At the ML-r2SCAN meta-GGA level, Ni4P9Pb4Pd2Ti8 (P63/mmc, hexagonal) (remark: without LO-TO splitting) shows a maximum zone-center phonon frequency (no LO-TO splitting) of 416 cm^-1.